Surrogate-model predictions for real and hypothetical materials (not simulated directly)

[ML-r2SCAN with HSE06's shift] glassy Ga₀.₃₅Ge₀.₁₈Se₀.₄₇ (remark: a learned potential made the glass; this method failed a lab check): predicted Tauc gap = 1.1 eV
[ML-r2SCAN with HSE06's shift] glassy In₀.₄₈S₀.₅₂ (remark: a learned potential made the glass; this method failed a lab check): predicted Tauc gap = 1.1 eV
[ML-r2SCAN with HSE06's shift] glassy SiBOxNy (Si:B = 54:46, O:N = 68:32) (remark: a learned potential made the glass; this method failed a lab check): predicted Tauc gap = 5.4 eV
[ML-r2SCAN with HSE06's shift] amorphous P37Si25B23Co15 oxide (remark: a learned potential made the glass; this method failed a lab check): predicted Tauc gap = 5.3 eV
[ML-r2SCAN with HSE06's shift] glassy Hf₀.₆₃Y₀.₃₁Al₀.₀₆O₁.₈₁₅ (remark: a learned potential made the glass; this method failed a lab check): predicted Tauc gap = 5.5 eV
[ML-r2SCAN with HSE06's shift] glassy Ta₀.₅₆Nb₀.₂₄Bi₀.₂O₂.₃ (remark: a learned potential made the glass; this method failed a lab check): predicted Tauc gap = 4.2 eV
[ML-r2SCAN with HSE06's shift] amorphous Ti87La13 oxynitride with 50% N (remark: a learned potential made the glass; this method failed a lab check): predicted Tauc gap = 3.0 eV
[ML-r2SCAN with HSE06's shift] glassy NbYZnOxNy (Nb:Y:Zn = 68:25:7, O:N = 53:47) (remark: a learned potential made the glass; this method failed a lab check): predicted Tauc gap = 3.1 eV
[ML-r2SCAN with HSE06's shift] glassy Zr₀.₅₅Hf₀.₂₇Y₀.₁₈O₁.₉₁ (remark: a learned potential made the glass; this method failed a lab check): predicted Tauc gap = 5.2 eV
[ML-r2SCAN with HSE06's shift] glassy Hf₀.₇₁Si₀.₂₉O₂ (remark: a learned potential made the glass; this method failed a lab check): predicted Tauc gap = 5.7 eV
[ML-r2SCAN with HSE06's shift] amorphous Hf67Ta29Ge4 oxide (remark: a learned potential made the glass; this method failed a lab check): predicted Tauc gap = 5.0 eV
[ML-r2SCAN with HSE06's shift] glassy Sb₀.₀₄Te₀.₆₃Se₀.₃₃ (remark: a learned potential made the glass; this method failed a lab check): predicted Tauc gap = 0.6 eV